Machine-learning estimates, not calculations

monoclinic ZrO₂, lithium–chlorine complex (Liᵢ–Clᵢ) by ML-predicted HSE06 (remark: shallow levels aren't counted) → transition level below conduction band (+3/+2) 4.88 eV
monoclinic HfO₂, hydrogen–arsenic complex (Hᵢ–As_O) by ML-HSE06 → binding energy (positive if they attract) (As_O(+1) + H_i(+1) → As_O–H_i(+2)) 0.54 eV
diamond-cubic Ge, fluorine–aluminum complex (F_Ge–Al_Ge) by ML-HSE06 → binding energy (positive if they attract) (Al_Ge(-1) + F_Ge(+2) → Al_Ge–F_Ge(+1)) 1.63 eV
cubic diamond (C), zirconium–indium complex (Zr_C–In_C) by ML-estimated HSE06 (remark: shallow levels aren't counted) → transition level above valence band (0/-1) 3.98 eV
Si-I, copper–carbon complex (Cuᵢ–Cᵢ) by surrogate HSE06 → binding energy (positive if they attract) (Fermi level at mid-gap) 0.94 eV
4H-SiC (P63mc), Al on Si's site next to interstitial vanadium (V, which isn't a vacancy) by ML-estimated HSE06 → binding energy (positive if they attract) (Al_Si(-1) + vanadium_i(+3) → Al_Si–vanadium_i(+2)) 1.85 eV
corundum Al₂O₃, yttrium diffusing interstitially, +1 charge state by ML-r2SCAN → migration barrier 2.53 eV
β-Ga₂O₃ (C2/m, No. 12), indium–silver complex (In_Ga–Ag_Ga) by ML-HSE06 (remark: shallow levels aren't counted) → transition level above valence band (-1/-2) 1.95 eV
alpha-quartz SiO2 (P3221), F on O's site next to interstitial C by surrogate HSE06 → binding energy (positive if they attract) (F_O(+1) + C_i(+2) → F_O–C_i(+3)) -1.68 eV
HfZrO4 (Pc), C on O's site next to Cd on Hf's site, an ordered alloy by surrogate HSE06 (remark: shallow levels aren't counted) → transition level below conduction band (+2/0) 2.15 eV
fcc Ni, carbon–vacancy pair moving on the nickel sublattice by ML-predicted r2SCAN → migration barrier 1.27 eV
CuAu-I ordered InGaAs2 (P-4m2), P on As's site next to Sr on In's site, an ordered alloy by ML-estimated HSE06 (remark: shallow levels aren't counted) → transition level above valence band (0/-1) 0.06 eV
rutile SnO₂ (P4₂/mnm, No. 136), hydrogen–beryllium complex (Hᵢ–Be_Sn) by ML-predicted HSE06 → binding energy (positive if they attract) (Fermi level at the conduction band's bottom) 1.72 eV
rhombohedral LaAlO3 (R-3c), Ba on Al's site next to a vacancy of Al by ML-predicted HSE06 (remark: shallow levels aren't counted) → transition level above valence band (-3/-4) 2.13 eV
hexagonal BN, platinum diffusing interstitially, +2 charge state by ML-r2SCAN → migration barrier 0.55 eV
MgO (Fm3̄m, No. 225), iron–lanthanum complex (Feᵢ–La_Mg) by ML-estimated HSE06 → binding energy (positive if they attract) (La_Mg(+1) + Fe_i(0) + e⁻ → La_Mg–Fe_i(0)) 0.42 eV